Bi<sub>4</sub>La<sub>3</sub>S<sub>12</sub>Y (Cmm2, no. 35), at 300 K by ML-r²SCAN → lattice thermal conductivity 1.1 W/(m K)
AsSbSe<sub>3</sub> (Pnma, no. 62), at 300 K by ML-r²SCAN+rVV10 → lattice thermal conductivity 1.1 W/(m K)
Cs<sub>2</sub>PdCl<sub>4</sub> (cesium tetrachloropalladate(II)) (P4/mmm, no. 123), at 300 K by ML-r²SCAN+rVV10 → lattice thermal conductivity 0.8 W/(m K)
IrP5 (P21/m), at 300 K by ML-r²SCAN → lattice thermal conductivity 25 W/(m K)
Ba<sub>2</sub>O<sub>5</sub>Tc (Pnma, no. 62), at 300 K by ML-r²SCAN → lattice thermal conductivity 1.5 W/(m K)
AsFMgSr (P4/nmm, no. 129), at 300 K by ML-r²SCAN → lattice thermal conductivity 5 W/(m K)
PoS<sub>2</sub>Sr<sub>3</sub> (P-3m1, no. 164), at 300 K by ML-r²SCAN+rVV10 → lattice thermal conductivity 4 W/(m K)
AsBa<sub>2</sub>BiMg (Cmc2<sub>1</sub>, no. 36), at 300 K by ML-r²SCAN+rVV10 → lattice thermal conductivity 1.8 W/(m K)
NiP2S6 (R3), at 300 K by ML-r²SCAN+rVV10 → lattice thermal conductivity 9 W/(m K)
Cr<sub>4</sub>S<sub>2</sub>Se<sub>6</sub>Sn (F-43m, no. 216), at 300 K by ML-r²SCAN → lattice thermal conductivity 8 W/(m K)
Ba<sub>2</sub>HfSe<sub>2</sub>Te<sub>2</sub> (P2<sub>1</sub>/m, no. 11), at 300 K by ML-r²SCAN+rVV10 → lattice thermal conductivity 0.8 W/(m K)
Ba<sub>3</sub>SnTe<sub>4</sub> (P4/mmm, no. 123), at 300 K by ML-r²SCAN+rVV10 → lattice thermal conductivity 1.9 W/(m K)
NaNdO<sub>4</sub>Ti (P4/nmm, no. 129), at 300 K by ML-r²SCAN → lattice thermal conductivity 3.3 W/(m K)
GaIn<sub>2</sub>O<sub>6</sub>V (R3, no. 146), at 300 K by ML-r²SCAN+U → lattice thermal conductivity 7 W/(m K)
AgCu<sub>4</sub>O<sub>12</sub>Te<sub>2</sub>Tl<sub>3</sub> (C2/m, no. 12), at 300 K by ML-r²SCAN → lattice thermal conductivity 0.8 W/(m K)
Cs<sub>6</sub>Se<sub>8</sub>Si<sub>3</sub>Sn<sub>2</sub>Te<sub>3</sub> (Cm, no. 8), at 300 K by ML-r²SCAN+rVV10 → lattice thermal conductivity 0.4 W/(m K)
Ag<sub>47</sub>S<sub>24</sub>Sb (Amm2, no. 38), at 300 K by ML-r²SCAN → lattice thermal conductivity 0.4 W/(m K)
B<sub>2</sub>Li<sub>3</sub>O<sub>6</sub>Y (Pc, no. 7), at 300 K by ML-r²SCAN → lattice thermal conductivity 2.9 W/(m K)
IrPo<sub>6</sub>Sc<sub>3</sub> (P2<sub>1</sub>/c, no. 14), at 300 K by ML-r²SCAN → lattice thermal conductivity 1.1 W/(m K)
CaGeS3 (C2/c), at 300 K by ML-r²SCAN → lattice thermal conductivity 1.4 W/(m K)
BaSrGeS4 (P21/m), at 300 K by ML-r²SCAN+rVV10 → lattice thermal conductivity 0.6 W/(m K)
CeNa<sub>3</sub>Np<sub>2</sub>S<sub>6</sub> (P-1, no. 2), at 300 K by ML-r²SCAN+rVV10 → lattice thermal conductivity 2.4 W/(m K)
MnSb<sub>2</sub>Se<sub>4</sub> (C2/m, no. 12), at 300 K by ML-r²SCAN+rVV10 → lattice thermal conductivity 1.3 W/(m K)
ScNiAsO6 (Pnma), at 300 K by ML-r²SCAN+U → lattice thermal conductivity 11 W/(m K)
AgO<sub>4</sub>SmTi (P-42<sub>1</sub>m, no. 113), at 300 K by ML-r²SCAN → lattice thermal conductivity 2.4 W/(m K)
F<sub>2</sub>O<sub>3</sub>Pd<sub>2</sub>Te (Pnma, no. 62), at 300 K by ML-r²SCAN+U → lattice thermal conductivity 5 W/(m K)
Ca<sub>2</sub>Gd<sub>2</sub>O<sub>11</sub>SrTi (Pnma, no. 62), at 300 K by ML-r²SCAN → lattice thermal conductivity 2.3 W/(m K)
Ag<sub>3</sub>AlNaO<sub>8</sub>Ru<sub>2</sub> (P-1, no. 2), at 300 K by ML-r²SCAN+rVV10 → lattice thermal conductivity 8 W/(m K)
Mg<sub>4</sub>MoO<sub>16</sub>Ti<sub>5</sub> (P1, no. 1), at 300 K by ML-r²SCAN → lattice thermal conductivity 7 W/(m K)
CuGaSe<sub>3</sub>Zn (Cm, no. 8), at 300 K by ML-r²SCAN → lattice thermal conductivity 8 W/(m K)
Al<sub>2</sub>Mo<sub>3</sub>O<sub>12</sub> (aluminum molybdate) (Ia-3d, no. 230), at 300 K by ML-r²SCAN+U → lattice thermal conductivity 2.2 W/(m K)
AgErNaS<sub>4</sub>Sm (R-3m, no. 166), at 300 K by ML-r²SCAN+rVV10 → lattice thermal conductivity 1.4 W/(m K)